Surrogate-model predictions

germanium, Mn interstitial defect next to a N interstitial defect; estimated hybrid DFT (HSE06); Eb (positive = bound) for (Mn_i–N_i)⁺ formed from Mn_i⁺ + N_i⁰: 1.65 eV
hexagonal lanthanum oxide in P-3m1, Hf at the La position next to a Li interstitial defect; ML-predicted hybrid DFT (HSE06); Eb (positive = bound) for (Hf_La–Li_i)⁰ formed from Hf_La⁻ + Li_i⁺: 0.49 eV